- S7H3BaNO4 in P1, no. 1: ML-r2SCAN+rVV10 shifted to the HSE06 gap η_max of an ideal 0.5 μm thick solar cell (direct transitions only) 0.1 %
- CsInNpBr6 in P312: ML-r2SCAN+U+rVV10 shifted to the HSE06 gap η_max of an ideal 0.5 μm thick solar cell (direct transitions only) 18.6 %
- C9H6O7Mg in P-1, no. 2: ML-r2SCAN+rVV10 shifted to the HSE06 gap η_max of an ideal 0.5 μm thick solar cell (direct transitions only) 0.5 %
- C18H12Al2O14 in P-1: ML-r2SCAN+rVV10 shifted to the HSE06 gap η_max of an ideal 0.5 μm thick solar cell (direct transitions only) 0.1 %
- Cs16K7LiAc8Cl48 in C2/m, no. 12: ML-r2SCAN+rVV10 shifted to the HSE06 gap η_max of an ideal 0.5 μm thick solar cell (direct transitions only) 0.0 %
- Cr3As7O13Cl in F-43c: ML-r2SCAN+U shifted to the HSE06 gap η_max of an ideal 0.5 μm thick solar cell (direct transitions only) 0.8 %
- Cs3Ca2Cl7 in P42/nmc, no. 137: ML-r2SCAN+rVV10 shifted to the HSE06 gap η_max of an ideal 0.5 μm thick solar cell (direct transitions only) 0.0 %
- Cs9CoBr4F9 in P1, no. 1: ML-r2SCAN+rVV10 shifted to the HSE06 gap η_max of an ideal 0.5 μm thick solar cell (direct transitions only) 19.0 %